Crystal	Space group	System	Theory	Remark	Result
amorphous Si₀.₈Ho₀.₂O₁.₆₃N₀.₁₈/GaN stack	-	-	ML-r²SCAN with hybrid band edges	a learned potential made the glass; this method failed a lab check; 4f levels left out	CBO (insulator minus the semiconductor) 3.34 eV
Tl₂PuBr₂I₄	C2/m	-	ML-r²SCAN+rVV10	-	conduction-band effective mass 10.5 m0
Y2O2Te	P-3m1	-	ML-r2SCAN meta-GGA	-	hole effective mass 0.60 m0
Au5Ga2Ge	Pbam	-	ML-r2SCAN meta-GGA	-	plasma energy 5.67 eV
cubic InP(110)/tetragonal AgInS₂(110) stack	-	-	ML-r²SCAN+rVV10 with HSE06 band edges	-	VBO (film − the substrate) 0.41 eV
C8H6N3NaO2	C2/c	-	ML-r²SCAN+rVV10	-	estimated band gap 3.19 eV
Nb₃Ru–amorphous ZrO₂ interface	-	-	ML-r2SCAN meta-GGA	a learned potential made the glass; this method failed a lab check	effective work function 3.94 eV
α-Ga(001) grown on tetragonal InGaP₂(100) [zincblende (110)]	-	-	ML-r²SCAN+rVV10	this method failed a lab check	work of interfacial separation 1.04 J/m2
RePBr₉	P1̄	-	ML-r²SCAN+rVV10	-	conduction-band effective mass 7.5 m0
Ba3ZnSb2O9	P3	-	ML-r2SCAN meta-GGA	-	modulus of elasticity in shear 55 GPa
CdS(0001̄) covered by Pd₂Si	-	-	ML-r2SCAN meta-GGA	-	interfacial energy 1.05 J/m2
TiV₂CrO₁₀	P2₁	(101̄) slab	an ML model of the study of adsorption in HSE06+D4 (starting from r²SCAN's structures)	-	OH adsorption energy (HSE06+D4) 1.88 eV
In₂AsP(001) covered by AuCu₃	-	-	ML-r2SCAN meta-GGA	-	interfacial energy 0.79 J/m2
FeNi₆Ge	P6/mmm	-	ML-r2SCAN meta-GGA	-	estimated band gap 0.00 eV
Si₀.₆₈Al₀.₂Y₀.₁₂O₁.₂₉₃N₀.₃₆₅ glass	-	-	ML-r2SCAN meta-GGA	a learned potential made the glass	static dielectric constant 7.31
Y₅C₃P	Cm	-	ML-r2SCAN meta-GGA	without LO-TO splitting	highest optical phonon frequency at Γ 601 cm-1